Estimated by a model fitted to DFT

monoclinic HfO2 in P21/c, Re on Hf's site next to Sn on Hf's site by ML-predicted HSE06 hybrid DFT → binding energy (positive if they attract) (Fermi level at the conduction band's bottom) -0.72 eV
4H-carborundum in No. 186, migration of the Fe_C–V_C pair, q=0 by ML-estimated r2SCAN meta-GGA → migration barrier 4.93 eV